# Surrogate-model predictions for materials that may not exist

## Sc6Ga15Co2Ni2Pt9(11-24) slab (P63mc, hexagonal)
ML-DFT-r2SCAN results
surface energy: 1.50 J/m2

## LaSnNAsI(103) slab (P4/nmm, tetragonal)
ML-DFT-r2SCAN results
surface energy: 0.42 J/m2